{"compound": "TaPd3 on O-terminated diamond(111)", "method": "ML-DFT-r2SCAN", "interface energy per unit area [J/m^2]": -3.1}
{"compound": "Au2Bi on Si(001), with segregated S", "method": "ML-DFT-r2SCAN", "interface energy per unit area [J/m^2]": 0.3}
{"compound": "c-BN (001)/MoAl5 interface", "method": "ML-DFT-r2SCAN", "interface energy per unit area [J/m^2]": 2.7}
{"compound": "AlGaN2 (0001)/ZrSi interface", "method": "ML-DFT-r2SCAN", "interface energy per unit area [J/m^2]": 0.9}
{"compound": "CdS (0001)/YIr interface", "method": "ML-DFT-r2SCAN", "interface energy per unit area [J/m^2]": -1.1}
{"compound": "AlGaN2 (10-10)/RhGe interface", "method": "ML-DFT-r2SCAN", "interface energy per unit area [J/m^2]": 2.0}
{"compound": "BAs (110)/VB2 interface", "method": "ML-DFT-r2SCAN", "interface energy per unit area [J/m^2]": 2.1}
{"compound": "LaSi2 on BAs(001)", "method": "ML-DFT-r2SCAN", "interface energy per unit area [J/m^2]": -0.1}
{"compound": "Cd2SeTe (110)/ZrSi interface", "method": "ML-DFT-r2SCAN", "interface energy per unit area [J/m^2]": 0.5}
{"compound": "Ga2AsP (110)/VSi2 interface", "method": "ML-DFT-r2SCAN", "interface energy per unit area [J/m^2]": 1.6}
{"compound": "SrGe on c-BN(001)", "method": "ML-DFT-r2SCAN", "interface energy per unit area [J/m^2]": 3.8}
{"compound": "GaN (000-1)/Y3Si5 interface", "method": "ML-DFT-r2SCAN", "interface energy per unit area [J/m^2]": 0.3}